Estimates from a network trained on simulations for known or invented materials (not first-principles results):

| formula | symmetry | case | method | remark | result |
|---|---|---|---|---|---|
| Al₀.₀₆₂₅Ga₀.₉₃₇₅As₀.₈₁₂₅P₀.₁₈₇₅/AlAs₀.₉₃₇₅P₀.₀₆₂₅ heterostructure, coherently strained to (001)-oriented GaAs | - | - | ML-HSE06 + spin-orbit coupling | this method failed a lab check | VBO (Al₀.₀₆₂₅Ga₀.₉₃₇₅As₀.₈₁₂₅P₀.₁₈₇₅ relative to AlAs₀.₉₃₇₅P₀.₀₆₂₅) 0.52 eV |
| RuLi₂Cl₆ | P-31c | - | ML-hybrid DFT (HSE06) | - | predicted energy band gap 1.59 eV |
| BaSiP₂ | I4/mcm | - | ML-r2SCAN+rVV10 | - | shear modulus G 36.2 GPa |
| GeRu₂O₆ (021) | P2₁/c | - | ML-DFT (r2SCAN) | - | ionization potential 6.12 eV |
| Mg₂AgBS₄ | I-4 | - | ML-DFT (r2SCAN) | - | electron band mass 0.39 m_0 |
| Li₂Hf₆Zr₆BAuCl₂₄ | R-3 | neutral Cl vacancy, chlorine-rich environment | ML-r2SCAN+rVV10 | - | formation energy E_f 4.49 eV |
| Sb₃Pt₂Au₃ | P-62m | - | ML-DFT (r2SCAN) | - | shear modulus G 18.6 GPa |
| amorphous Ta₀.₇₅La₀.₁₃Hf₀.₁₂O₀.₉₆₉N₀.₈₉₄ | - | - | ML-r2SCAN+rVV10 | a learned potential made the glass | Young modulus 133 GPa |
| Ga₂CuAgO₄ | P-6m2 | Se in an interstitial position, under the most favorable growth conditions for the defect | ML-r2SCAN with HSE06 band edges | further charges may be stable | defect formation energy with E_F halfway between the VBM and CBM 4.64 eV |
| amorphous Ga₀.₅Y₀.₅O₁.₂₉N₀.₁₄ in contact with Ge | - | - | ML-r2SCAN with hybrid band edges | a learned potential made the glass; this method failed a lab check | conduction-band offset ΔE_c (Ga₀.₅Y₀.₅O₁.₂₉N₀.₁₄ relative to Ge) 1.64 eV |
| Cs3ZnInSn3 | P21/m | - | ML-DFT (r2SCAN) | - | electron band mass 0.73 m_0 |
| LaAlAg4SbAu9 | R-3m | - | ML-DFT (r2SCAN) | - | ħω_p 4.40 eV |
| Cd3Au2O6 | R3 | - | ML-PBE0 | - | total (electronic + ionic) dielectric constant 10.8 |
| Nb(110) bonded to ruthenium diboride-structured OsB₂(110) | - | - | ML-r2SCAN+rVV10 | this method failed a lab check | separation work 4.98 J m-2 |
| BiAuSn | F-43m | - | ML-r2SCAN+rVV10 | - | predicted energy band gap 0.00 eV |
| La₃Ge₂As₃O₄ | P-42m | - | ML-r2SCANh | without LO-TO splitting | maximum zone-center phonon frequency (no LO-TO splitting) 531 cm^-1 |